# Properties predicted by machine learning for real and hypothetical materials

Formula & Symmetry & Case & Functional & Remark & Result \\
\hline
KTlHg2F8 & P2/m & - & ML-r2SCAN & - & formation energy -2.0 eV/atom \\
film of Mn$_{3}$Ga (001) [I4/mmm] on Ga$_{2}$AsP (001) [P$\bar{4}$m2] [zincblende (100)], coincidence cell 4 & - & - & ML-r2SCAN+rVV10 & this method failed a lab check & work of separation per unit area 2.3 J/m^2 \\
GaTa$_{4}$Si & P4/mcc, no. 124 & - & ML-r2SCAN & - & B$_{0}$ 215 GPa \\
V$_{4}$SbTe$_{8}$ & F$\bar{4}$3m, no. 216 & - & ML-r2SCAN+rVV10 & - & B$_{0}$ 45 GPa \\
ZrPtAl5 & P4/mmm & (105) surface & ML-r2SCAN & - & surface energy σ 1.4 J/m^2 \\
PtCuAuCo & Pmmm & - & ML-r2SCAN & - & shear modulus 61 GPa \\
Mo$_{2}$NaTl$_{3}$O$_{8}$ & P$\bar{3}$m1, no. 164 & - & ML-r2SCAN & - & m$_{h}$* 1.7 m_0 \\
Hf$_{0.46}$Al$_{0.28}$Ba$_{0.26}$O$_{x}$ glass & - & - & ML-r2SCAN with HSE06's shift & a learned potential made the glass; this method failed a lab check & predicted optical band gap (Tauc) 5.6 eV \\
SrZnO$_{2}$ (001) [Pnma] on top of PbS (110) [Fm$\bar{3}$m], coincidence cell 2 & - & - & ML-r2SCAN+rVV10 with HSE06 band edges & - & VBM of the film relative to the substrate -2.1 eV \\
Sn$_{2}$PaNa$_{3}$Se$_{6}$ & C2/m, no. 12 & - & ML-r2SCAN & - & formation energy -1.2 eV/atom \\
PH3SO4F6 & P-1 & - & ML-r2SCAN+rVV10 & - & conduction-band effective mass 0.7 m_0 \\
AuIr$_{4}$Ta$_{5}$ & P4/mmm, no. 123 & (001) surface & ML-r2SCAN & - & surface energy σ 2.2 J/m^2 \\
TaTlCa$_{2}$O$_{6}$ & P2$_{1}$/c, no. 14 & (001) surface & ML-r2SCAN & - & r2SCAN-calculated hydrogen adsorption energy ΔE_H -0.9 eV \\
KBi(SO4)2 & R32 & (10-10) surface, from the bulk band edges & ML-r2SCAN & - & VBM depth below vacuum 7.9 eV \\
BeNiSeO & C2 & - & ML-r2SCAN & - & conduction-band effective mass 1.7 m_0 \\
BaTiO$_{3}$ (010) [Amm2] on top of LaAlO$_{3}$ (01$\bar{1}$2) [R$\bar{3}$c] & - & - & ML-r2SCAN+rVV10 with HSE06 band edges & - & VBM of the film relative to the substrate -0.9 eV \\